Estimated by a model fitted to DFT

Within ML-estimated r2SCAN+rVV10, hexagonal SrAg5(10-10) covered by α-Ga(100) is found to have a work of separation of 1.7 J/m².